These calculated values have been blurred a little, so none is exact.

The approximate HSE06 value of the pair binding energy (positive = bound) for neutral defects for the complex formed by a Ga dopant on a Ti site and a Ga dopant on a Ti site (Ga_Ti–Ga_Ti) in rutile (titanium dioxide) (remark: sensitive to the host's soft mode; Ga_Ti–Ga_Ti can rearrange into a lower defect) is about 0.00 eV.
Within the approximate r2SCAN (Ansatz, on a learned potential's structure, grain ang: 15, mesh ang: 24, relaxed ang: 11) approximation, the segregation energy per defect for a Σ3(112) grain boundary in W with F in hole 1 and Si in hole 3 and S for its tight atom, in a 3-fold cell takes the value about -0.46 eV.
For a system consisting of the MgSe/CdSe interface grown on GaSb(001), the approximate HSE06 with spin–orbit coupling conduction band offset of the second layer with respect to the first layer is about -0.86 eV.
The approximate PBE0 data give the pair binding energy (positive = bound) for C_Al⁺ + v_Al²⁻ → (C_Al–v_Al)⁻ for the complex formed by a C dopant on an Al site and an Al vacancy defect (C_Al–v_Al) in alpha-alumina (remark: v_Al can rearrange into a lower defect) as 1.6 eV.
For a system consisting of a vacancy of O next to a vacancy of Si in ZrSiO4 (I41/amd) (remark: v_O–v_Si can rearrange into a lower defect; v_Si can rearrange into a lower defect), the approximate r²SCAN pair binding energy (positive = bound) for v_O⁺ + v_Si⁴⁻ → (v_O–v_Si)³⁻ is 4.1 eV.
In the approximate r2SCAN+rVV10 with HSE06 band edges description of a bilayer with PtSe₂ on top of SnS₂, the conduction band offset of the top layer with respect to the bottom layer is 1.00 eV.
